Estimated by a model fitted to DFT

- Au(001)/Sb2O3(100): ML-estimated r²SCAN+rVV10 (remark: this method failed a lab check: a work of adhesion's change between two substrates) interfacial cleavage energy 0.6 J m⁻²